Estimated by a model fitted to DFT

Calculations on Rh(100)/KTbS2(0001) with estimated r2SCAN+rVV10 (remark: this method failed a lab check: work of separation) yield a work of separation of 0.52 J/m2.

Calculations on ZrRh3(111)/Cu2SnTe3(121) with estimated r2SCAN+rVV10 yield a work of separation of 2.67 J/m2.

With estimated r2SCAN+rVV10, we obtain for Fe3Al(100)/MoP(10-11) a work of separation of 3.77 J/m2.

Calculations on PtGe2(101)/Rh(111) with estimated r2SCAN+rVV10 yield a work of separation of 3.39 J/m2.

Calculations on Mo3B2(201)/RbN3(001) with estimated r2SCAN+rVV10 (remark: this method failed a lab check: work of separation) yield a work of separation of 0.93 J/m2.

With estimated r2SCAN+rVV10, we obtain for ScNi2(100)/Ca2Ta2O7(100) (remark: this method failed a lab check: work of separation) a work of separation of 1.25 J/m2.

With estimated r2SCAN+rVV10, we obtain for Ti2C(111)/Lu(0001) a work of separation of 3.85 J/m2.

With estimated r2SCAN+rVV10, we obtain for C2/m NbSb2(001) on P-31m SrSb2O6(10-11) (remark: this method failed a lab check: work of separation) a work of separation of 2.68 J/m2.